Estimated by a model fitted to DFT

formula & case & theory & remark & result \\
\hline
InGaZnO4 & Al interstitial carrying total charge +1, ordered crystalline & estimated r2SCAN & - & rate-limiting migration barrier 1.17 eV \\
hexagonal La2O3 & interstitial Ta with charge 0 & ML-predicted HSE06 & - & migration barrier 1.31 eV \\
wurtzite AlN & Fe_Al-Nb_Al complex & ML-HSE06 & - & binding energy evaluated at the valence band's top -0.36 eV \\
4H-SiC & Cl on C's site next to Sb on C's site & surrogate HSE06 & shallow levels aren't counted & transition level above valence band (+2/+1) 2.26 eV \\